{"compound": "amorphous Al₆₃Cu₃₇", "method": "ML-r2SCAN", "remark": "a learned potential made the glass; the modulus is about 15% above a fully relaxed glass's", "elastic modulus [GPa]": 106}